Estimated by a model fitted to DFT

ML-estimated HSE run on rutile TiO2 [P42/mnm], F on O's site next to Zn on Ti's site (remark: shallow levels aren't counted) finished: trap level Et − Ev (+/-) = 0.6 eV
ML-estimated HSE run on β-gallium sesquioxide, N–C complex (N_O–C_Ga) finished: complex binding energy for neutral pair from neutral constituents (positive if bound) = 3.09 eV
surrogate r²SCAN run on zinc-blende indium monophosphide, Mo_i migration, 3+ charge state finished: migration barrier = 1.64 eV
ML-predicted r²SCAN run on monoclinic hafnium(IV) oxide, Ru_i migration, 4+ charge state finished: migration barrier = 3.18 eV
estimated HSE run on wurtzite GaN [P63mc], interstitial Li next to interstitial N (remark: shallow levels aren't counted) finished: trap level Et − Ev (+/0) = 1.72 eV
ML-predicted r²SCAN run on zinc-blende ZnS, vacancy-assisted diffusion of substitutional Y on Zn sites, 1- charge state finished: migration barrier = 1.58 eV
surrogate HSE run on 3C-SiC [F-43m], Au on C's site next to interstitial H (remark: shallow levels aren't counted) finished: trap level Et − Ev (2+/+) = 0.21 eV
ML-estimated HSE run on zinc-blende GaAs [F-43m], interstitial H next to interstitial H finished: complex binding energy for H_i^{-} + H_i^{+} ⇌ (H_i-H_i)^{0} (positive if bound) = 1.89 eV
ML-predicted r²SCAN run on Sc2O3 [Ia-3], As migration by the vacancy mechanism, bixbyite, on O's site, paired with a vacancy of O, charge -1 finished: migration barrier = 3.18 eV
surrogate HSE run on 2H-aluminium nitride, Cl–C complex (Cl_i–C_N) (remark: shallow levels aren't counted) finished: trap level Et − Ev (0/2-) = 4.24 eV
ML-r²SCAN run on ordered ferroelectric hafnium zirconate, Ar_i migration, neutral charge state finished: migration barrier = 1.54 eV
ML-predicted HSE run on zinc-blende boron monoarsenide, complex of vanadium at an interstitial site and a substitutional Si impurity at the B site finished: complex binding energy for neutral pair from neutral constituents (positive if bound) = 0.39 eV
surrogate HSE run on indium gallium zinc oxide [#10], Sn–Ag complex (Sn_In–Ag_Ga), ordered alloy phase (remark: shallow levels aren't counted) finished: trap level Et − Ev (2+/+) = 0.19 eV
estimated HSE run on 2H-tungsten(IV) selenide, Na–F complex (Na_i–F_Se) finished: complex binding energy for Fermi level at the conduction band minimum (positive if bound) = 0.69 eV
ML-predicted HSE run on tetragonal rutile tin(IV) oxide, Cr–Sb complex (Cr_i–Sb_Sn) finished: complex binding energy for neutral pair from neutral constituents (positive if bound) = 0.15 eV
ML-estimated HSE run on 2H-tungsten(IV) sulfide, vacancy–Li complex (V_S–Li_W) finished: complex binding energy for Li_W^{-} + V_S^{0} ⇌ (Li_W-V_S)^{-} (positive if bound) = 1.38 eV